| crystal | symmetry | system | functional | E_vac − E_F [eV] |
|---|---|---|---|---|
| BaTa3S7 | P-6 | (11-20) surface | ML-r2SCAN+rVV10 | 4.64 |
| Zr₅Ti₁₀Sn₂Sb₄(010) | No. 15 | - | ML-r²SCAN | 3.88 |
| Ta₂Co₂Au(201) | No. 127 | - | ML-r²SCAN | 4.53 |
| CoPt₃(101) | No. 59 | - | ML-r²SCAN | 5.16 |
| MoAlB(111) | No. 63 | - | ML-r2SCAN+rVV10 | 4.54 |
| Hf4Al4C7 | P-3m1 | (01-11) surface | ML-r²SCAN | 3.99 |
| NbTa₂(100) | No. 227 | - | ML-r²SCAN | 3.80 |
| RhGa₄Al(310) | No. 140 | - | ML-r²SCAN | 4.30 |
| ScYTc₄(101̄0) | No. 186 | - | ML-r²SCAN | 3.31 |
| Ir₂Rh(013) | No. 62 | - | ML-GGA-PBEsol | 5.51 |
| Ta₅Al₁₃Si₂(132) | No. 87 | - | ML-r²SCAN | 4.28 |
| Ba₂Pt₄Zn₃(150) | No. 64 | - | ML-r²SCAN | 2.93 |
| Ti₆Al₄InCo₄(120) | No. 31 | - | ML-r²SCAN | 4.14 |
| MoIr2 | Pmmn | (001) surface | ML-r²SCAN | 5.16 |
| CaMg₄Zn₂(011̄2) | No. 166 | - | ML-r²SCAN | 3.31 |
| Y₅Os₈Zn₃(100) | No. 221 | - | ML-r²SCAN | 3.43 |